# Surrogate-model predictions for possibly hypothetical materials

ML-r2SCAN meta-GGA run on monoclinic Mo4PdV8 (C2/m) finished: absorption cross section per unit volume of a small sphere in water from 700 to 1350 nm = 3.14 μm²/μm³
ML-r2SCAN meta-GGA run on TiCuSn2 (P4/nmm) finished: absorption cross section per unit volume of a small sphere in water from 700 to 1350 nm = 4.06 μm²/μm³
ML-r2SCAN meta-GGA run on monoclinic Al13Ga10Sc2Zn3 (C2/m) finished: absorption cross section per unit volume of a small sphere in water from 700 to 1350 nm = 1.62 μm²/μm³
ML-r²SCAN+rVV10 run on monoclinic AsFe4P3 (Pm) finished: absorption cross section per unit volume of a small sphere in water from 700 to 1350 nm = 2.99 μm²/μm³
ML-r2SCAN meta-GGA run on monoclinic Ge10In2Rh6Sn5Zn (Pm) finished: absorption cross section per unit volume of a small sphere in water from 700 to 1350 nm = 4.58 μm²/μm³
ML-r2SCAN meta-GGA run on monoclinic AgIr3Y3 (C2/m) finished: absorption cross section per unit volume of a small sphere in water from 700 to 1350 nm = 4.75 μm²/μm³
ML-r2SCAN meta-GGA run on monoclinic In2Ni4Y3 (C2/m) finished: absorption cross section per unit volume of a small sphere in water from 700 to 1350 nm = 6.11 μm²/μm³
ML-r2SCAN meta-GGA run on trigonal CaPd2YZn2 (P-3m1) finished: absorption cross section per unit volume of a small sphere in water from 700 to 1350 nm = 5.27 μm²/μm³
ML-r2SCAN meta-GGA run on tetragonal Al2HfInSr (I-4m2) finished: absorption cross section per unit volume of a small sphere in water from 700 to 1350 nm = 5.51 μm²/μm³
ML-r2SCAN meta-GGA run on rhombohedral Al4NSc2 (R3m) finished: absorption cross section per unit volume of a small sphere in water from 700 to 1350 nm = 4.61 μm²/μm³
ML-r2SCAN meta-GGA run on cubic Fe4Si3Zn (Im-3m) finished: absorption cross section per unit volume of a small sphere in water from 700 to 1350 nm = 5.16 μm²/μm³
ML-r2SCAN meta-GGA run on tetragonal Pt2RhTi5 (P-4m2) finished: absorption cross section per unit volume of a small sphere in water from 700 to 1350 nm = 3.71 μm²/μm³